Estimates from a network trained on simulations for materials that may not exist (not simulated directly).

Formula	Space group	System	Method	Remark	Transition level above valence band (0/-1) [eV]
NaLi3SiO4	I4_1/a	Ge substitutional on Si	ML-HSE06	further charges may be stable	5.87
trirutile zinc tantalate	-	Si substitutional on O	ML-HSE06	further charges may be stable	3.26
Bi3In5S12	C2/m	C substitutional on In	ML-DD-RSH-CAM	further charges may be stable	1.74
Ba4Zn3F14	Pbca	Bi on F's site	ML-HSE06	further charges may be stable	4.56